Estimated by a model fitted to DFT

Task: estimate the surrogate DFT-HSE06 result for the V_{O}-Naᵢ associate in beta-gallium oxide (space group C2/m).
Answer: binding energy of the complex for V_{O}•• + Naᵢ• ⇌ (V_{O}-Naᵢ)••• (energy cost of separating the pair) -0.53 eV

Q: What does estimated DFT-HSE06 give for the I_{Sb}-Liᵢ associate in zinc-blende gallium antimonide (space group F4̄3m)?
A: The binding energy of the complex for I_{Sb}× + Liᵢ• + 2 e⁻ ⇌ (I_{Sb}-Liᵢ)′ (energy cost of separating the pair) is 0.27 eV.

Q: What does surrogate DFT-HSE06 give for the Mg_{Si}-V_{N} associate in sinoite (disilicon dinitride oxide)?
A: The binding energy of the complex for neutral defects (energy cost of separating the pair) is 4.66 eV.

Task: estimate the ML-predicted DFT-r2SCAN result for interstitial vanadium diffusion in diamond-cubic carbon (space group Fd3̄m) (q = +2).
Answer: migration barrier 2.2 eV

Q: What does surrogate DFT-r2SCAN give for interstitial B diffusion in tetragonal zirconia (space group P4₂/nmc) (q = -1)?
A: The migration barrier is 1.62 eV.

Q: What does surrogate DFT-HSE06 give for the Ga_{Si}-Si_{N} associate in beta-silicon nitride?
A: The binding energy of the complex for Ga_{Si}′ + Si_{N}• ⇌ (Ga_{Si}-Si_{N})× (energy cost of separating the pair) is 0.82 eV.

Q: What does ML-estimated DFT-r2SCAN give for interstitial N diffusion in orthorhombic yttrium fluoride (space group Pnma) (q = +3)?
A: The migration barrier is 0.99 eV.

Task: estimate the estimated DFT-HSE06 result for the Mg_{B}-P_{N} associate in cubic boron nitride.
Answer: binding energy of the complex for Mg_{B}′ + P_{N}× ⇌ (Mg_{B}-P_{N})′ (energy cost of separating the pair) -0.82 eV

Q: What does ML-DFT-HSE06 give for the Br_{O}-C_{O} associate in alpha-alumina (space group R3̄c) (remark: shallow levels aren't counted)?
A: The (0/−) thermodynamic transition level below the conduction band edge is 3.54 eV.

Task: estimate the ML-predicted DFT-HSE06 result for Ga on Cu's site next to N on O's site in Cu2O (space group Pn-3m) (remark: shallow levels aren't counted).
Answer: (+/0) thermodynamic transition level above the valence band edge 1.41 eV

Task: estimate the surrogate DFT-r2SCAN result for Ba migration by the vacancy mechanism in SiC (space group P63mc) (4H, on Si's site, paired with a vacancy of Si, charge 0).
Answer: migration barrier 5.09 eV

Task: estimate the ML-predicted DFT-HSE06 result for Zn on Al's site next to interstitial Cl in wurtzite AlN (space group P63mc) (remark: shallow levels aren't counted).
Answer: (0/−) thermodynamic transition level above the valence band edge 3.81 eV

Task: estimate the ML-predicted DFT-HSE06 result for the W_{Hf}-Cuᵢ associate in monoclinic hafnium oxide (space group P2₁/c).
Answer: binding energy of the complex for neutral defects (energy cost of separating the pair) 0.96 eV

Task: estimate the estimated DFT-HSE06 result for the Si_{O}-Nᵢ associate in antiferrodistortive strontium titanate.
Answer: binding energy of the complex for n-type limit, EF = Ec (energy cost of separating the pair) 0.28 eV

Task: estimate the surrogate DFT-HSE06 result for Cu on Mg's site next to a vacancy of O in MgO (space group Fm-3m).
Answer: binding energy of the complex for Cu_{Mg}′ + V_{O}× ⇌ (Cu_{Mg}-V_{O})′ (energy cost of separating the pair) 0.77 eV

Q: What does ML-DFT-HSE06 give for migration of the C_{P}–V_{P} pair in zinc-blende gallium phosphide (space group F4̄3m) (q = +2)?
A: The migration barrier is 2.42 eV.